## CdMg$_{2}$S$_{3}$ (space group Cc)
ML-r2SCAN results
remark: without LO-TO splitting
top optical phonon: 352 cm⁻¹

## HfScPTe (space group R3m)
ML-r2SCAN results
remark: without LO-TO splitting
top optical phonon: 344 cm⁻¹

## KH$_{3}$Te (space group Pmc2$_{1}$)
ML-r2SCAN+rVV10 results
remark: without LO-TO splitting
top optical phonon: 3043 cm⁻¹

## CdCuTe2O8 (space group P2_1/m)
ML-r2SCAN results
remark: without LO-TO splitting
top optical phonon: 787 cm⁻¹

## Zn$_{4}$HgMg$_{7}$O$_{12}$ (space group P3m1)
ML-r2SCAN results
remark: without LO-TO splitting
top optical phonon: 637 cm⁻¹

## FrTlI2 (space group R-3m)
ML-r2SCAN+rVV10 results
remark: without LO-TO splitting
top optical phonon: 105 cm⁻¹

## Ca3CrN4 (space group Pnma)
ML-r2SCAN results
remark: without LO-TO splitting
top optical phonon: 920 cm⁻¹

## GeB$_{2}$C$_{8}$N$_{8}$ (space group P$\bar{3}$m1)
ML-r2SCAN+rVV10 results
remark: without LO-TO splitting
top optical phonon: 2573 cm⁻¹

## CoLiS$_{2}$ (space group P$\bar{3}$m1)
ML-r2SCANh results
remark: without LO-TO splitting
top optical phonon: 402 cm⁻¹

## ScPo5 (space group P21/m)
ML-r2SCAN results
remark: without LO-TO splitting
top optical phonon: 199 cm⁻¹

## Ba3CuPdO6 (space group C2/c)
ML-r2SCAN results
remark: without LO-TO splitting
top optical phonon: 550 cm⁻¹

## Mg$_{2}$FeB$_{2}$ (space group P4/mbm)
ML-r2SCAN results
remark: without LO-TO splitting
top optical phonon: 829 cm⁻¹

## VBe$_{4}$O$_{5}$ (space group R3m)
ML-r2SCAN+U results
remark: without LO-TO splitting
top optical phonon: 910 cm⁻¹

## W$_{8}$Cu$_{7}$PbO$_{32}$ (space group C2)
ML-PBEsol+U results
remark: without LO-TO splitting
top optical phonon: 910 cm⁻¹

## Tl$_{4}$Hf$_{2}$EuCl$_{14}$ (space group P2$_{1}$/c)
ML-r2SCAN+rVV10 results
remark: without LO-TO splitting
top optical phonon: 324 cm⁻¹

## WSc$_{3}$O$_{6}$ (space group P2$_{1}$/m)
ML-r2SCAN results
remark: without LO-TO splitting
top optical phonon: 678 cm⁻¹